According to ML-r2SCAN+rVV10, Dy(0001)/LiGa(100) has a work function difference (Dy minus LiGa) of -0.41 eV.
According to ML-r2SCAN meta-GGA, cubic MgScRhZn [F-43m] has an ε_2 at 633 nm of 7.9.
According to ML-r2SCAN shifted to the HSE06 gap, CaLa2SiO6 [P21/c] has a Δn at 589 nm of 0.034.
At the ML-r2SCAN+rVV10 shifted to the HSE06 gap level, monoclinic C4H10HgS2 [C2/c] shows an index of refraction n for 589 nm light of 1.94.
At the ML-r2SCAN+rVV10 level, Mo4SiTe8 [F-43m] shows a cohesive energy per atom of 3.99 eV atom⁻¹.
According to ML-r2SCAN meta-GGA, orthorhombic Nb2CoB2 [Cmmm] has an elastic modulus c66 of 176.4 GPa.
According to ML-r2SCAN meta-GGA, Pt2LaTe [R-3m] has a localised surface plasmon Q factor (−ε_1/ε_2) for 633 nm light of 0.05.
According to ML-r2SCAN shifted to the HSE06 gap, rhombohedral barium platinate (BaPtO3) [R3c] has an ordinary refractive index at 589 nm of 2.70.
According to ML-r2SCAN+rVV10, monoclinic KSbSe2 [C2/c] (T = 300 K) has a phonon thermal conductivity κ_ph in grains of size 100 nm of 0.82 W/mK.
At the ML-r2SCAN meta-GGA level, monoclinic Au3SiP7 [P2_1/m] shows an elastic modulus c66 of 53.5 GPa.
According to ML-r2SCAN+rVV10 with HSE06 band edges, Ge(110) on SrTiO3(100) has a conduction-band edge of Ge above that of SrTiO3 of 0.31 eV.
According to ML-r2SCAN meta-GGA, hexagonal Nd3BeSbS7 [P6_3] (T = 300 K) has a lattice heat diffusivity of 0.79 mm²/s.